# Estimates from a network trained on simulations (not calculations)

Ga6Ag6Ca (No. 71)
functional: ML-r²SCAN
modulus of rigidity (G): 31 GPa

thallium gallium diselenide (No. 12), Cs_Tl, in the growth that favours it most
functional: ML-r2SCAN with HSE06 band edges
remark: further charges may be stable
midgap formation energy: 0.5 eV

Sr2LaPaO6 (P21/c), (100) surface
functional: an ML model of the study of adsorption in HSE06+D4 (starting from r2SCAN's structures)
adsorption energy of hydrogen from HSE06 with the D4 dispersion correction: 0.3 eV

amorphous Si52Al34Cu14 oxide
functional: ML-r2SCAN with HSE06's shift
remark: a learned potential made the glass; this method failed a lab check
estimated Tauc-plot optical bandgap: 4.8 eV

amorphous Fe76Si14B10
functional: ML-r²SCAN
remark: a learned potential made the glass; the modulus is about 15% above a fully relaxed glass's
elastic modulus (E): 161 GPa

C24H28O11S2 (No. 5)
functional: ML-r2SCAN+rVV10
hole effective mass: 14 m_0

Mo2Ca3O7 (No. 36), (1 1 0) surface plane
functional: ML-r2SCAN+U
E_surf: 1.2 J/m2

Sm4C3O4 (No. 10)
functional: ML-HSE06
remark: 4f levels left out
estimated electronic band gap: 1.7 eV

P6/mmm LaGa2(0001) on I4/mmm NbGa3(112)
functional: ML-r2SCAN+rVV10
remark: this method failed a lab check
work of separation (WoS): 2.7 J/m2

a-SiO2/(P,Sc)Ox/a-HfO2 (P:Sc = 75:25 in the interlayer)
functional: ML-r²SCAN
remark: a learned potential made the glass; this method failed a lab check; the HfO2 is largely crystalline
ΔVth: -0.39 V

amorphous Ti0.76Mg0.24O1.071N0.459
functional: ML-r2SCAN+rVV10
remark: a learned potential made the glass
formation energy per atom: -2.7 eV atom⁻¹

Al2BeMg7 (No. 186), V_Mg^0, Mg-rich
functional: ML-r²SCAN
E_f: 0.6 eV

MgBaSi (No. 194)
functional: ML-r²SCAN
ρ(300 K): 106 micro-ohm cm

Cs12Fe4CuS2O17 (P-1)
functional: ML-r2SCAN+U
remark: without LO-TO splitting
ω_max(Γ): 1009 cm^-1

SnNiSc (No. 62), interchange of one Ni atom and one Sn atom, charge: 0
functional: ML-r²SCAN
formation energy of a close antisite pair: 2.0 eV

amorphous As23In21Se56
functional: ML-r²SCAN
remark: a learned potential made the glass
DC dielectric constant: 17